Formula & Space group & Method & Average lattice thermal conductivity κ_L at 300 K without isotope scattering (Boltzmann transport equation, r2SCAN) [W/mK] \\
\hline
Cu2MnGeSe4 & #121 & ML-r²SCAN & 4.9 \\